an ML model of the study of a defect (r2SCAN, against HSE06's band edges) gives H in an interstitial position in lanthanum gallium garnet (space group Ia3̄d) (remark: further charges may be stable) a formation energy of the defect with the Fermi level at mid-gap, under growth conditions that favour it of 0.38 eV.

ML-r2SCAN with HSE06 band edges predicts that Sc at the Ca position in Ca₂Ge₃O₈ (space group C2/m) (in the growth limit that most favours this defect) (remark: further charges may be stable) has a defect formation energy E^f for a mid-gap Fermi level of -0.21 eV.

ML-r2SCAN with HSE06 band edges predicts that Cl at the O position in ZrBeBi₂O₆ (space group C2) (in the growth limit that most favours this defect) (remark: further charges may be stable) has a defect formation energy E^f for a mid-gap Fermi level of 1.56 eV.

ML-r2SCAN+rVV10 with HSE06 band edges gives Br at the Se position in AgP₂Se (space group Pbca) (in the growth limit that most favours this defect) (remark: further charges may be stable) a defect formation energy E^f for a mid-gap Fermi level of 1.16 eV.

ML-r2SCAN with HSE06 band edges predicts that Al on Ti's site in Mg2Al4Ti5O18 (space group Cccm) (in the growth that favours it most) (remark: further charges may be stable) has a defect formation energy E^f for a mid-gap Fermi level of 0.66 eV.

an ML model of the study of a defect (r2SCAN, against HSE06's band edges) predicts that Na at the Zn position in BiZn₂LiTe₄ (space group I4̄) (remark: further charges may be stable) has a formation energy of the defect with the Fermi level at mid-gap, under growth conditions that favour it of 0.39 eV.

ML-r2SCAN with HSE06 band edges predicts that interstitial S in Zn2SeS (space group I-42d) (in the growth that favours it most) (remark: further charges may be stable) has a defect formation energy E^f for a mid-gap Fermi level of 2.42 eV.

an ML model of the study of a defect (r2SCAN+rVV10, against HSE06's band edges, with one trapped carrier's self-interaction removed) predicts that P at the S position in AgLiSiS₃ (space group C222₁) (remark: further charges may be stable) has a formation energy of the defect with the Fermi level at mid-gap, under growth conditions that favour it of 1.07 eV.

an ML model of the study of a defect (r2SCAN, against HSE06's band edges) predicts that interstitial I in Sc4SnO7 (space group Pmn21) (remark: further charges may be stable) has a formation energy of the defect with the Fermi level at mid-gap, under growth conditions that favour it of 5.26 eV.

ML-r2SCAN+rVV10 with HSE06 band edges predicts that Se on Br's site in Ca2BrCl3 (space group R-3m) (in the growth that favours it most) (remark: further charges may be stable) has a defect formation energy E^f for a mid-gap Fermi level of 0.96 eV.

an ML model of the study of a defect (r2SCAN+rVV10, against HSE06's band edges, with one trapped carrier's self-interaction removed) predicts that S on Cl's site in LiCdTeCl (space group I212121) (remark: further charges may be stable) has a formation energy of the defect with the Fermi level at mid-gap, under growth conditions that favour it of 0.58 eV.

ML-r2SCAN+rVV10 with HSE06 band edges predicts that Hg vacancy in Cd2HgTe3 (space group Cc) (in the growth that favours it most) (remark: further charges may be stable) has a defect formation energy E^f for a mid-gap Fermi level of 1.25 eV.